All results below come from a machine-learned surrogate that estimates what the named method would give; none is a calculation or measurement. Some random noise has been added.

According to surrogate r²SCAN+rVV10, the relaxed work of separation for the Co (0001)-on-Y$_{2}$SiO$_{5}$ (001) (X2 oxyorthosilicate structure) interface carrying 1/4 ML of boron (remark: this method failed a lab check: a work of adhesion's change between two substrates) equals about 1.2 J m⁻².
[surrogate r²SCAN+rVV10] The relaxed adhesion energy (work per area to split the interface, minimized over which surface keeps the impurity) for the Os (0001)/NiGe (111) (MnP structure) interface after the addition of 4.1 atoms/nm² of sulfur (remark: this method has passed no lab check, and failed one on pairs that react) is about 1.2 J m⁻².
Turning to the CuAl/Si (111) heterointerface hosting aluminum substituting for Si (remark: an idealized interface), the surrogate DFT-r2SCAN interface segregation energy amounts to -1.1 eV.
System: Ca on Ge's site next to interstitial S in diamond-cubic Ge (Fd-3m); functional: surrogate DFT-HSE06; association energy (> 0 is attractive) for neutral defects: about 1.9 eV.
For the Mn_i–Na_Si center in Si, the surrogate DFT-HSE06 E_b for neutral pair from neutral constituents (> 0 is attractive) is 2.6 eV.
Our surrogate r²SCAN+rVV10 estimate of the relaxed interfacial work of separation for the Al (001)/MgB$_{2}$ (10-11) (aluminium diboride structure) boundary decorated with boron at a coverage of 1.12 ML (remark: this method has passed no lab check, and failed one on pairs that react) is 2.6 J m⁻².
Method: surrogate DFT-HSE06; property: binding energy E<sub>b</sub> (positive means attraction) for neutral pair from neutral constituents; structure: a substitutional copper dopant paired with interstitial niobium (Cu<sub>Si</sub>–Nb<sub>i</sub>) in elemental silicon (Si); value: about 2.4 eV.
Applied to a film of In (101) on RuSi (110) (caesium chloride structure) with 3.7 nitrogen atoms per square nanometre at the interface (remark: not checked against measurements), surrogate DFT-r2SCAN gives the relaxed separation work as about 1.3 J m⁻².
In this work, the binding energy (positive if they attract) (between neutral defects) for a P–Au defect pair (P_O–Au_i) in cuprite (dicopper oxide) at the surrogate DFT-HSE06 level is 1.4 eV.
The entry for the Rh$_{2}$Ge (Co2Si type)/SiGe (001) interface with a single gallium atom replacing Si (remark: an idealized interface) records the surrogate DFT-r2SCAN interfacial dopant segregation energy as 0.0 eV.
Note that the surrogate DFT-r2SCAN relaxed work of separation (cost per unit area of detaching the film, with the impurity on the more favourable face) for the interface between Pb (001) and Sn-terminated Zr$_{2}$SnC (0001) (211 MAX structure) containing hydrogen at 3.6 atoms per nm² (remark: not checked against measurements) is 0.6 J m⁻².
Property: interstitial-to-cluster binding energy; system: diamond cubic Si (Fd-3m) containing a single boron interstitial attached to a vacancy decorated with three Te on adjacent substitutional sites (remark: all defects neutral); surrogate DFT-HSE06 value: 1.84 eV.
Method: surrogate r²SCAN+rVV10; property: relaxed separation work; structure: a film of Co (0001) on CaF$_{2}$ (111) (fluorite structure) with an amount of fluorine equivalent to 1/4 ML at the interface (remark: this method failed a lab check: a work of adhesion's change between two substrates); value: 0.6 J m⁻².
As for the Ruᵢ-Tiᵢ associate in zirconium(IV) silicate (I4₁/amd, no. 141), the association energy (> 0 is attractive) for neutral pair from neutral constituents with surrogate DFT-HSE06 comes out at 0.29 eV.
We consider an extra silver atom between lattice sites at the boundary between Ge (111) and a film of TiGe$_{2}$ (remark: an idealized interface), for which the surrogate DFT-r2SCAN energy of segregation (dopant at the optimal interface site minus dopant in the semiconductor) is about -1.08 eV.
As for the complex formed when the zirconium interstitial joins a dopant-vacancy complex of composition Al4V in diamond-cubic Ge (Fd-3m) (remark: all defects neutral), the binding energy of the added interstitial with surrogate DFT-HSE06 comes out at about 2.1 eV.
Applied to a complex of a substitutional Y impurity at the Si site and a substitutional Zr impurity at the Si site in zinc blende Si0.5Ge0.5 (ordered alloy), surrogate DFT-HSE06 gives the binding energy of the complex for neutral defects (positive means attraction) as about 1.2 eV.
This section concerns the complex formed by a substitutional O impurity at the Ge site and a substitutional Zr impurity at the Ge site in zinc-blende GeSi (ordered alloy), whose binding energy of the complex (energy cost of separating the pair) for neutral defects in surrogate DFT-HSE06 is 1.99 eV.
